Surrogate-model predictions

Compound	System	Theory	Energy lowering upon pairing, Re_Hf(-2) + Zr_Hf(-1) → Re_Hf–Zr_Hf(-3) [eV]
baddeleyite-type HfO2	complex of a Re atom occupying a Hf site and Zr on the Hf site	surrogate HSE06	-0.01